Estimated by a model fitted to DFT

- m-HfO2, Si_Hf-Ag_Hf pair: ML-predicted hybrid DFT (HSE06) (remark: shallow levels aren't counted) ε(3−/4−) − E_v 5.42 eV
- diamond-cubic Ge, Sn_Ge-F_Ge pair: ML-hybrid DFT (HSE06) (remark: shallow levels aren't counted) ε(1+/0) − E_v 0.43 eV